crystal	space group	method	net magnetic moment μ [Bohr magnetons per atom]
MoRhAl3	Pm-3m	ML-r2SCAN meta-GGA	0.01